# Properties predicted by machine learning for known or invented materials (not first-principles results)

According to ML-r²SCAN with HSE06's shift, glassy Si18.8Al11.7Sr7.2O62.3 (remark: a learned potential made the glass; this method failed a lab check) has a predicted Tauc gap of 6.39 eV.

At the ML-r²SCAN with HSE06's shift level, glassy gallium-tellurium-selenium (30 at.% Ga, 24 at.% Te and 46 at.% Se) (remark: a learned potential made the glass; this method failed a lab check) shows a predicted Tauc gap of 1.10 eV.

At the ML-r²SCAN with HSE06's shift level, glassy Pb21.5Zr19O59.5 (remark: a learned potential made the glass; this method failed a lab check) shows a predicted Tauc gap of 3.07 eV.

At the ML-r²SCAN with HSE06's shift level, glassy Y13.5Hf12.4Ga11.6O62.5 (remark: a learned potential made the glass; this method failed a lab check) shows a predicted Tauc gap of 5.12 eV.

At the ML-r²SCAN with HSE06's shift level, glassy Y23.8Hf7.7Al6.9O61.5 (remark: a learned potential made the glass; this method failed a lab check) shows a predicted Tauc gap of 5.53 eV.

According to ML-r²SCAN with HSE06's shift, glassy Zr25.4Ti8.4Hf2.3Si1.9O34.1N27.9 (remark: a learned potential made the glass; this method failed a lab check) has a predicted Tauc gap of 3.07 eV.

According to ML-r²SCAN with HSE06's shift, glassy arsenic-tellurium-selenium (51 at.% As, 9 at.% Te and 40 at.% Se) (remark: a learned potential made the glass; this method failed a lab check) has a predicted Tauc gap of 1.22 eV.

According to ML-r²SCAN with HSE06's shift, amorphous Mo42La24Zr22Si12 oxide (remark: a learned potential made the glass; this method failed a lab check) has a predicted Tauc gap of 4.20 eV.